crystal	space group	method	remark	result
a-Sn0.95Zr0.05O0.53N0.98	-	ML-DFT-r2SCAN	a learned potential made the glass	ε(0) 22.4
Ba3Si4(001)	P42/mnm	ML-DFT-r2SCAN	-	surface energy σ 0.54 J m-2